Estimates only: a machine-learned model predicted what each named method would give, and no value below is a calculation or measurement. Some random noise has been added.

Our ML-predicted r2SCAN estimate of the interfacial work of separation (both surfaces relaxed, impurity retained by the one that binds it more strongly) for a layer of Ga(010) on a substrate of WSi-ended W5Si3-type W5Si3(110) with 1.00 ML of N sandwiched between them (remark: not checked against measurements) is 1.7 J/m².
The ML-predicted r2SCAN data give the work of separation after relaxation for Cu(001) bonded to sinoite-type Si2N2O(010) with S at 2/3 monolayer coverage in between (remark: not checked against measurements) as 0.6 J/m2.
Turning to the W(110)/MnP-type PtSi(111) stack with O at 9.0 atoms per nm² between the layers (remark: not checked against measurements), the ML-predicted r2SCAN relaxed work of separation (impurity left on the energetically preferred surface) amounts to 1.1 J/m².
Within ML-predicted r2SCAN+rVV10, the relaxed separation energy per unit area for the Ni(001)/baddeleyite-type HfO2(001) junction incorporating a sheet density of 9.5e14 Mg atoms per cm² (remark: this method failed a lab check: a work of adhesion's change between two substrates) comes to about 1.6 J/m2.
Evaluating the film-substrate work of separation (including relaxation, with the impurity remaining on the surface where it is more stable) for CuAu(101) on tugarinovite-type MoO2(-101) with 0.44 ML of C between them (remark: this method has passed no lab check, and failed one on pairs that react) with ML-predicted r2SCAN+rVV10 gives 0.9 J/m2.
Using ML-predicted r2SCAN+rVV10, we find that the work of separation for an overlayer of Zn(0001) on CrB-type NbB(111) with 4.9 atoms of Cl per square nanometre at the buried interface (remark: this method has passed no lab check, and failed one on pairs that react) is 0.8 J/m2.
The predicted work of separation (relaxed separated slabs minus the joined interface, per unit area, with the impurity on its preferred side) for the Cu(001)/YOF(0001) (rhombohedral oxyfluoride structure) junction incorporating a sheet density of 2.7e14 B atoms per cm² (remark: this method failed a lab check: a work of adhesion's change between two substrates), using ML-predicted r2SCAN+rVV10, is 0.6 J/m².
If ML-predicted r2SCAN+rVV10 is used for Ti-ended Ti2AlC(0001) (211 MAX structure) covered first with 7.8 Cl atoms per square nanometre and then with Ag(111) (remark: this method has passed no lab check, and failed one on pairs that react), the resulting work of separation (relaxed, with the impurity staying on whichever surface gives the lower energy) is 0.5 J/m2.
For a system consisting of the Sn(100)/rock salt-type ZrN(001) interface with 7.6 atoms of S per square nanometre (remark: this method has passed no lab check, and failed one on pairs that react), the ML-predicted r2SCAN+rVV10 relaxed work of separation (cost per unit area of detaching the film, with the impurity on the more favourable face) is about 1.0 J/m².
For In(101) on Sr-ended SrMoO3(001) (cubic perovskite structure) with an amount of B equivalent to 1/4 ML between them (remark: this method has passed no lab check, and failed one on pairs that react), we find the ML-predicted r2SCAN+rVV10 relaxed work of separation to be 0.83 J/m².
We report the ML-predicted r2SCAN+rVV10 separation energy per unit area (after relaxation, impurity kept on the side that minimizes the energy) for Rh(111) deposited over 10.3 atoms/nm² of Al on MnP-type PtSi(011) (remark: this method has passed no lab check, and failed one on pairs that react) as about 3.35 J/m2.
For Rh(001) on spinel-type ZnGa2O4(001) with 8.7e14 atoms/cm² of O where the two meet (remark: not checked against measurements), the ML-predicted r2SCAN relaxed interfacial work of separation is 0.4 J/m2.
For reference, the ML-predicted r2SCAN+rVV10 work of separation (relaxed separated slabs minus the joined interface, per unit area, with the impurity on its preferred side) for Be(0001) on rutile-type MgF2(101) with 1.2e15 atoms/cm² of C between them (remark: this method failed a lab check: a work of adhesion's change between two substrates) is about 1.1 J/m2.
System: the Cu(001)/α-cristobalite-type SiO2(101) stack with 4.9 Al atoms per square nanometre between the layers (remark: not checked against measurements); functional: ML-predicted r2SCAN; interfacial work of separation: 0.1 J/m2.
The predicted impurity-modified work of separation for Cu(001) on MgF2(110) (rutile structure) with Ti at 0.15 monolayer coverage where the two meet (remark: not checked against measurements), using ML-predicted r2SCAN, is 0.9 J/m2.
Entry for Rh(111) deposited over S impurities at 1.1e15 cm⁻² on VN(001) (rock salt structure) (remark: not checked against measurements): ML-predicted r2SCAN relaxed work of separation (impurity left on the energetically preferred surface) = 0.5 J/m².
The table lists the ML-predicted r2SCAN impurity-modified work of separation for rhombohedral perovskite-type LaAlO3(11-20) coated with TiN(001), with an amount of O equivalent to 0.22 ML at the boundary (remark: not checked against measurements) as 2.35 J/m2.
